Estimates, from a fitted model

# ML-estimated fundamental band gap [eV]; ML-estimated high-frequency dielectric constant; ML-estimated Debye temperature [K]; ML-estimated bulk modulus K [GPa]; ML-estimated thermal conductivity [W/(m K)]
Tl3AsS3Se is 1.7, 7.5, 125, 21, 0.353
RbNaZrS3 is 2.5, 4.81, 244, 30, 1.09
CoC2S2N1.85P0.15 is 3.0, 4.53, 249, 20, 3.89
HoSbPd is 0.21, 15.5, 269, 100, 2.68
RbHgB3O6 is 3.5, 2.67, 247, 32, 1.83
Cs2CdC2O6 is 4.7, 2.77, 235, 39, 1.24
NdIn3Te6 is 0.65, 11.1, 170, 33, 0.55
Rb3CrS3 (P213) is 1.8, 3.65, 185, 20, 0.93
LaLu0.4Yb0.6O3 is 3.9, 3.96, 378, 140, 2.77
P1.9As0.1Rh is 0.9, 19.7, 565, 180, 20.3
Mg0.03Ba0.97O is 4.2, 3.82, 285, 75, 1.62
NbVK2O6 is 3.0, 3.45, 324, 40, 2.10
Ba0.75CuGdSe3Sr0.25 is 2.0, 6.8, 222, 50, 1.03
SrBr1.9Pr0.1 is 4.6, 3.29, 177, 27, 0.70
Cs2SiAs2Se6 is 1.8, 5.6, 136, 14, 0.54
OsCu4O6 is 1.0, 8.0, 313, 130, 3.61
Na0.95Ag0.05Br is 5.9, 2.57, 213, 20, 1.57
Y(AgS)3 is 1.8, 7.1, 216, 62, 0.56
LaNO3 is 3.7, 3.45, 315, 65, 2.22
Lu4Zr2.7Sn0.3O12 is 5.2, 4.11, 466, 170, 2.18
Na2Fe(GeS3)2 is 2.0, 4.64, 248, 29, 1.42
BiBr0.75Cl0.25 is 0.39, 8.3, 109, 21, 0.61
TiHfBa5N6 is 1.7, 6.1, 270, 71, 1.46
La3Si2Cl5O6 is 6.7, 3.43, 341, 73, 2.53